Surrogate-model predictions

- hexagonal V2AlC(0001)/trigonal GaAsO4(0001): ML-estimated r²SCAN+rVV10 (remark: this method failed a lab check: work of separation) work of separation 3.53 J/m²
- monoclinic Cu2SiSe3(010)/orthorhombic Rb2PtS2(013): ML-estimated r²SCAN+rVV10 work of separation 0.74 J/m²
- hexagonal SrPd5(11-21)/cubic HfRu(110): ML-estimated r²SCAN+rVV10 work of separation 3.77 J/m²
- B2 YAg(100)/orthorhombic ZnSiN2(010): ML-estimated r²SCAN+rVV10 (remark: this method failed a lab check: work of separation) work of separation 3.32 J/m²
- cubic Ir(100)/rhombohedral LaAlO3(01-12): ML-estimated r²SCAN+rVV10 (remark: this method failed a lab check: work of separation) work of separation 1.69 J/m²
- trigonal SrGeTeO6(0001)/hexagonal K3As(0001): ML-estimated r²SCAN+rVV10 work of separation 1.33 J/m²
- hexagonal ScB2(0001)/cubic ZrRh3(111): ML-estimated r²SCAN+rVV10 work of separation 5.58 J/m²
- hexagonal YGa2(10-11)/MAX-phase V2GaC(0001): ML-estimated r²SCAN+rVV10 work of separation 3.45 J/m²
- trigonal TiSe2(0001)/perovskite GdGaO3(110): ML-estimated r²SCAN+rVV10 (remark: this method failed a lab check: work of separation) work of separation 0.57 J/m²
- fcc Cu(100)/rhombohedral RbSmSe2(10-11): ML-estimated r²SCAN+rVV10 (remark: this method failed a lab check: work of separation) work of separation 0.77 J/m²
- bcc Ta(110)/orthorhombic ZrTe5(021): ML-estimated r²SCAN+rVV10 work of separation 2.26 J/m²
- hexagonal ZnS(0001)A/β-ZrMo2O8(20-1): ML-estimated r²SCAN+rVV10 work of separation 1.27 J/m²
- P63/mmc Nb2AlC(0001) on Pnma SrRuO3(100): ML-estimated r²SCAN+rVV10 work of separation 3.66 J/m²
- P6/mmm SrAg5(0001) on Pm-3m ScAl3(110): ML-estimated r²SCAN+rVV10 work of separation 2.11 J/m²
- tetragonal CuMnAs(001)/cubic RbI(110): ML-estimated r²SCAN+rVV10 (remark: this method failed a lab check: work of separation) work of separation 0.47 J/m²
- R-3m Bi(0001) on I4/mcm Cr5B3(112): ML-estimated r²SCAN+rVV10 work of separation 2.13 J/m²
- fcc Au(100)/cubic PbSe(100): ML-estimated r²SCAN+rVV10 (remark: this method failed a lab check: work of separation) work of separation 1.13 J/m²
- hexagonal NbN(10-10)/rocksaline MgMoN2(0001): ML-estimated r²SCAN+rVV10 (remark: this method failed a lab check: work of separation) work of separation 2.28 J/m²
- monoclinic NbSe3(001)/cubic LaPb3(110): ML-estimated r²SCAN+rVV10 work of separation 1.23 J/m²
- tetragonal PbTiO3(100)/cubic MgAl2O4(100): ML-estimated r²SCAN+rVV10 work of separation 2.21 J/m²
- Sr-terminated SrZrO3(101) (orthorhombic perovskite structure)/Hf(0001) interface: ML-estimated r²SCAN+rVV10 (remark: this method failed a lab check: a work of adhesion's change between two substrates) work of separation 1.4 J/m²
- Re-terminated ReB2(0001) (rhenium diboride structure)/Sn(100) interface: ML-estimated r²SCAN+rVV10 (remark: this method has passed no lab check, and failed one on pairs that react) work of separation 3.11 J/m²
- CaMoO4(112) (scheelite structure)/Al3Sc(111) interface: ML-estimated r²SCAN+rVV10 (remark: this method failed a lab check: a work of adhesion's change between two substrates) work of separation 0.94 J/m²
- F-43m InAs(110) on P-4m2 CdZnTe2(100) [zincblende (110)]: ML-estimated r²SCAN+rVV10 work of separation 1.02 J/m²